Approximate values from a learned model (not simulated directly).

With ML-r²SCAN+U and HSE06, we obtain for monoclinic CsMnF4·2H2O (C2/c, #15) a static permittivity of 5.7.